LaORh (P2_13, No. 198); ML-DFT-r2SCAN; ε2^inter(5 eV): 5.65